Estimated by a model fitted to DFT

surrogate HSE06 gives a vacancy left by a missing Al atom directly beside As at a site normally held by O in theta-Al2O3 (space group C2/m) a binding energy (attraction positive) for As_O(+1) + v_Al(-1) → As_O–v_Al(0) of 5.52 eV.

ML-HSE06 predicts that Ga replacing a Cd atom next to a Be_i interstitial in zinc-blende CdTe has a binding energy for all-neutral constituents of 0.27 eV.

estimated HSE06 gives a nearest-neighbor pair of an extra, interstitial Fe atom and a F atom occupying an O site in sinoite (Si2N2O) a binding energy when E_F lies at mid-gap of 0.71 eV.

surrogate DFT-HSE06 predicts that the vanadium interstitial complexed with a single vacancy in Si (silicon) has a binding energy (positive if they attract) (v_Si(-1) + vanadium_i(+1) → v_Si–vanadium_i(0)) of 2.79 eV.